These calculated values have been blurred a little, so none is exact

Crystal & Symmetry & Case & Functional & Remark & Result \\
\hline
zinc-blende InP & F-43m & O on P's site next to a vacancy of P & approximate hybrid DFT (HSE06) & the host may rearrange around O_P–v_P(+2) & E$_{bind}$ (positive if bound) for O$_\text{P}$[1+] + V$_\text{P}$[1+] ⇌ (O$_\text{P}$-V$_\text{P}$)[2+] 0.37 eV \\
beta-gallium(III) oxide & - & sulfur incorporated on the oxygen sublattice paired with an oxygen self-interstitial & approximate hybrid DFT (HSE06) & - & E$_{bind}$ (positive if bound) for S$_\text{O}$[0] + O$_\text{i}$[2-] ⇌ (S$_\text{O}$-O$_\text{i}$)[2-] -0.19 eV \\
bixbyite indium(III) oxide & Ia$\bar{3}$, cubic & carbon incorporated on the oxygen sublattice paired with silicon incorporated on the indium sublattice & approximate hybrid DFT (HSE06) & the host may rearrange around C_O–Si_In(+7); C_O–Si_In(+7) may not be converged; C_O–Si_In(+5) has rearranged away from the named sites; C_O–Si_In(+5) may not be converged & transition level (5+/7+) below E$_{c}$ 1.58 eV \\
hexagonal lanthana & - & hafnium incorporated on the lanthanum sublattice paired with a hydrogen interstitial defect & approximate hybrid DFT (HSE06) & a level of Hf_La–H_i(-1) may be missing; a level of Hf_La–H_i(-2) may be missing & double acceptor level (2-/1-) above E$_{v}$ 5.06 eV \\
zircon (ZrSiO$_{4}$) & - & oxygen-site vacancy paired with a silicon-site vacancy & approximate hybrid DFT (HSE06) & v_O–v_Si can rearrange into a lower defect; v_Si can rearrange into a lower defect & E$_{bind}$ (positive if bound) for V$_\text{O}$[1+] + V$_\text{Si}$[4-] ⇌ (V$_\text{O}$-V$_\text{Si}$)[3-] 3.58 eV \\
monoclinic HfO2 & P21/c & Ti on Hf's site next to Y on Hf's site & approximate hybrid DFT (HSE06) & - & E$_{bind}$ (positive if bound) for Ti$_\text{Hf}$[0] + Y$_\text{Hf}$[0] ⇌ (Ti$_\text{Hf}$-Y$_\text{Hf}$)[0] 0.79 eV \\
cubic Y2O3 & Ia-3 & vacancy of O next to a vacancy of O & approximate hybrid DFT (HSE06) & - & E$_{bind}$ (positive if bound) for V$_\text{O}$[0] + V$_\text{O}$[0] ⇌ (V$_\text{O}$-V$_\text{O}$)[0] 0.32 eV \\
ordered Hf$_{0.5}$Zr$_{0.5}$O$_{2}$ & Pc, monoclinic & magnesium incorporated on the hafnium sublattice paired with an oxygen-site vacancy, atomically ordered alloy & approximate hybrid DFT (HSE06) & - & transition level (4-/2-) above E$_{v}$ 5.3 eV \\
h-boron nitride & - & boron-on-nitrogen antisite defect paired with magnesium incorporated on the boron sublattice & approximate hybrid DFT (HSE06) & B_N–Mg_B(+3) may not be converged & triple donor level (2+/3+) above E$_{v}$ 0.83 eV \\
MgO & Fm-3m & Ga on Mg's site next to a vacancy of O & approximate hybrid DFT (HSE06) & - & triple donor level (2+/3+) above E$_{v}$ 2.39 eV \\
HfSiO4 & I41/amd & F on O's site next to La on Hf's site & approximate hybrid DFT (HSE06) & - & E$_{bind}$ (positive if bound) for p-type limit, E$_{F}$ = E$_{v}$ -0.46 eV \\
wurtzite gallium nitride & - & oxygen incorporated on the nitrogen sublattice paired with a nitrogen-site vacancy & approximate hybrid DFT (HSE06) & - & E$_{bind}$ (positive if bound) for neutral pair from neutral constituents 0.76 eV \\